At the ML-r²SCAN with hybrid band edges level, the a-La₀.₉Tm₀.₁O₁.₅/gallium nitride insulator-semiconductor interface (remark: a learned potential made the glass; this method failed a lab check; 4f levels left out) shows a conduction band discontinuity ΔEc (positive if higher in La₀.₉Tm₀.₁O₁.₅) of 1.66 eV.
According to ML-r²SCAN+rVV10, indium(101) in contact with lanthanum indate (100) (remark: this method failed a lab check) has a work of separation W_sep of 0.99 J m⁻².
According to ML-r²SCAN with HSE06 band edges, Cu vacancy in CuBSe2 (space group I-42d) (remark: further charges may be stable) has a (0/-) defect level above the top of the valence band of 0.06 eV.
According to ML-r²SCAN, YbMgAg₄ (space group P6̄m2) has a formation energy per atom of -0.21 eV/atom.
At the ML-HSE06 level, C₈H₉ClO₂ (space group Pnma) shows an estimated bandgap of 4.49 eV.
According to ML-HSE06 with spin–orbit coupling, the Al₀.₁₂₅Ga₀.₈₇₅As/indium phosphide heterojunction, (001) orientation, at the in-plane lattice constant of In₀.₃₇₅Ga₀.₆₂₅As (remark: this method failed a lab check) has a valence band discontinuity ΔEv (positive if higher in Al₀.₁₂₅Ga₀.₈₇₅As) of 0.44 eV.
According to ML-r²SCAN+rVV10, PtGe₇As₁₆ (space group P1) has a formation energy per atom of -0.02 eV/atom.
According to ML-r²SCAN+rVV10, RhZn₃Te (space group P2₁/m) has a formation energy per atom of -0.26 eV/atom.
According to ML-r²SCAN and r²SCAN+rVV10, In₂Te₂S (space group I4̄m2) has an ε_inf of 7.34.
According to ML-r²SCAN+rVV10, amorphous Si29Ni28Al26Ba17 oxide (remark: a learned potential made the glass) has a tensile modulus of 70 GPa.
At the ML-r²SCAN+rVV10 level, a rhenium(101̄0) contact to single-layer zirconium nitride chloride shows an unrelaxed W_sep of 0.56 J m⁻².
At the ML-r²SCAN+rVV10 level, Os(0001) on Sb2O3(100) (valentinite structure) (remark: this method failed a lab check) shows a work of separation W_sep of 0.92 J m⁻².
According to ML-HSE06, Na3ReBr6Cl2 (space group C2/m) has an estimated bandgap of 0.60 eV.
According to ML-r²SCAN, a neutral vacant Co site (Va_Co) in W₂CoPt₃ (space group Cm) (Co-rich conditions) has an E_form of 1.68 eV.
At the ML-r²SCAN level, WO (space group Pm3̄m) shows an average linear thermal expansion coefficient at 300 K of 5.0 ppm/K.
At the ML-r²SCAN level, Cs₂PdIrO₄ (space group P2₁) (remark: without LO-TO splitting) shows a highest-frequency Γ mode without LO–TO splitting of 747 cm-1.
According to ML-r²SCAN, Na₃AgO₂ (space group P1̄) (at a temperature of 300 K) has a lattice thermal conductivity κl in the absence of isotopic disorder of 2.69 W/mK.
At the ML-r²SCAN+rVV10 level, C₁₁H₁₈N₂O₂ (space group P1̄) shows an estimated bandgap of 3.99 eV.
At the ML-r²SCAN+U level, LiVO(AsO₄) (space group P1̄) shows a hole effective mass mp* of 8.3 m_e.
According to ML-r²SCAN+rVV10, amorphous Fe53Hf40B7 oxynitride with 49% N (remark: a learned potential made the glass) has a formation energy of -1.87 eV/atom.
At the ML-r²SCAN level, Cs2Na3Ni3 (space group I4/mmm) shows an estimated bandgap of 0.00 eV.
According to ML-r²SCAN+rVV10, amorphous Zn66W18Ge12In4 oxide (remark: a learned potential made the glass) has a tensile modulus of 73 GPa.
At the ML-r²SCAN+rVV10 with HSE06 band edges level, praseodymium scandate (001) (Pnma) on a cesium chloride (110) (Pm3̄m) substrate, coincidence cell 2 (remark: 4f levels left out) shows a valence band discontinuity ΔEv (positive if higher in PrScO₃) of 1.48 eV.
According to ML-r²SCAN, the (011) surface plane of Sc₂HfPd₂ (space group Immm) has a surface energy γ of 1.49 J m⁻².